# Estimates from a network trained on simulations for materials that may not exist

[ML-r²SCAN+rVV10] Ba2YO2 [P4/mbm]: λ_dip (reflectance) = 469 nm
[ML-DFT (r2SCAN)] tetragonal AgV3 [#123]: λ_dip (reflectance) = 457 nm
[ML-DFT (r2SCAN)] hexagonal Ca5Ge3C [#193]: λ_dip (reflectance) = 633 nm
[ML-DFT (r2SCAN)] monoclinic KTiBa [#6]: λ_dip (reflectance) = 497 nm
[ML-DFT (r2SCAN)] orthorhombic Pt2Ga2Mn [#71]: λ_dip (reflectance) = 526 nm
[ML-DFT (r2SCAN)] tetragonal BiAl9Hf2 [#123]: λ_dip (reflectance) = 505 nm
[ML-r²SCAN+rVV10] CrBiS4 [P2/m]: λ_dip (reflectance) = 560 nm
[ML-DFT (r2SCAN)] tetragonal Ni4Ca2Sb3P [#115]: λ_dip (reflectance) = 473 nm
[ML-DFT (r2SCAN)] monoclinic Ca2Mn2Ge2Be [#12]: λ_dip (reflectance) = 516 nm
[ML-DFT (r2SCAN)] orthorhombic Al6Y17Ge15N3 [#65]: λ_dip (reflectance) = 563 nm
[ML-DFT (r2SCAN)] Sr4Al4ZnRh5 [Cm]: λ_dip (reflectance) = 476 nm
[ML-DFT (r2SCAN)] La4Ga15P5Pt4 [P4/mmm]: λ_dip (reflectance) = 522 nm
[ML-DFT (r2SCAN)] orthorhombic Ga6PtY [#71]: λ_dip (reflectance) = 584 nm
[ML-DFT (r2SCAN)] ScInGa3 [Imm2]: λ_dip (reflectance) = 511 nm
[ML-DFT (r2SCAN)] Y2HfRh3 [P-3m1]: λ_dip (reflectance) = 445 nm
[ML-DFT (r2SCAN)] tetragonal Zn5Ca4Ba [#123]: λ_dip (reflectance) = 655 nm